ML-r2SCAN+rVV10 predicts that monolayer InSe on Os(0001) has an unrelaxed separation energy per unit area of 2.15 J m⁻².
ML-r2SCAN+rVV10 predicts that 1L TiS3 in contact with Al(110) has an unrelaxed separation energy per unit area of 2.09 J m⁻².
ML-r2SCAN+rVV10 predicts that monolayer BiOBr on PtTe2 has an unrelaxed separation energy per unit area of 0.22 J m⁻².
ML-r2SCAN+rVV10 gives 1L α-In2Se3 (tetrahedral In down) in contact with Pt3Sn(111) an unrelaxed separation energy per unit area of 0.49 J m⁻².
ML-r2SCAN+rVV10 predicts that 1L MoSe2 in contact with Cu3Au(111) has an unrelaxed separation energy per unit area of 0.79 J m⁻².
ML-r2SCAN+rVV10 gives 1L Bi2Se3 in contact with Ta(110) an unrelaxed separation energy per unit area of 5.49 J m⁻².
ML-r2SCAN+rVV10 predicts that 1L PdS2 in contact with HfSiS has an unrelaxed separation energy per unit area of 0.29 J m⁻².
ML-r2SCAN+rVV10 predicts that monolayer Bi2Te3 on Pt3Sn(111) has an unrelaxed separation energy per unit area of 1.13 J m⁻².
ML-r2SCAN+rVV10 gives 1L PbI2 in contact with Ta(100) an unrelaxed separation energy per unit area of 2.47 J m⁻².
ML-r2SCAN+rVV10 predicts that 1L HfSe2 in contact with 1T-TaSe2 has an unrelaxed separation energy per unit area of 0.26 J m⁻².
ML-r2SCAN+rVV10 gives 1L ZrS3 in contact with Au(111) an unrelaxed separation energy per unit area of 0.53 J m⁻².
ML-r2SCAN+rVV10 gives 1L Bi2Te3 in contact with Td-MoTe2 an unrelaxed separation energy per unit area of 0.25 J m⁻².